Estimated by a model fitted to DFT

Q: What does surrogate HSE06 give for substitutional zinc on the gallium site adjacent to interstitial vanadium in hexagonal GaN (remark: shallow levels aren't counted)?
A: The Ec − ε(2+/+) is 1.31 eV.

Task: estimate the estimated HSE06 result for the (Fe_Al + La_Al) complex in α-Al2O3 (remark: shallow levels aren't counted).
Answer: Ec − ε(−/2−) 0.74 eV

Q: What does surrogate HSE06 give for the (N_O + Sc_Hf) complex in polar orthorhombic HfO2 (Pca21, no. 29) (remark: shallow levels aren't counted)?
A: The Ec − ε(3+/2+) is 4.74 eV.

Task: estimate the surrogate HSE06 result for the (Nb_In + Zr_In) complex in ZB InP (remark: shallow levels aren't counted).
Answer: Ec − ε(3+/2+) 0.9 eV

Q: What does ML-HSE06 give for the (As_B + Na_i) complex in hexagonal BN (remark: shallow levels aren't counted)?
A: The Ec − ε(+/−) is 1.71 eV.

Task: estimate the surrogate HSE06 result for the (Mg_Y + Ta_Y) complex in cubic Y2O3 (remark: shallow levels aren't counted).
Answer: Ec − ε(−/2−) 0.03 eV

Q: What does ML-predicted HSE06 give for the (Te_O + Ti_Zr) complex in m-ZrO2 (remark: shallow levels aren't counted)?
A: The Ec − ε(0/−) is 1.39 eV.

Task: estimate the ML-HSE06 result for the (Be_C + Be_C) complex in diamond (C) (remark: shallow levels aren't counted).
Answer: Ec − ε(0/−) 3.4 eV

Task: estimate the estimated HSE06 result for the (Al_Si + Al_Si) complex in 3C-SiC (remark: shallow levels aren't counted).
Answer: Ec − ε(0/−) 1.95 eV

Q: What does ML-estimated HSE06 give for the (Sc_Mg + H_i) complex in periclase (MgO) (remark: shallow levels aren't counted)?
A: The Ec − ε(2+/0) is 2.48 eV.

Task: estimate the surrogate HSE06 result for the (Re_Ga + Si_O) complex in β-Ga2O3 (C2/m, no. 12) (remark: shallow levels aren't counted).
Answer: Ec − ε(2+/+) 1.61 eV

Task: estimate the ML-estimated HSE06 result for the (Cd_Zr + Mg_Hf) complex in ordered Hf0.5Zr0.5O2 (Pc, no. 7) (chemically ordered alloy) (remark: shallow levels aren't counted).
Answer: Ec − ε(+/0) 4.96 eV